Compound & Symmetry & Theory & Bandgap calculated with spin–orbit coupling (SOC) [eV] \\
\hline
CdNa₂SiSe₄ & #121 & ML-HSE06 hybrid DFT & 2.63 \\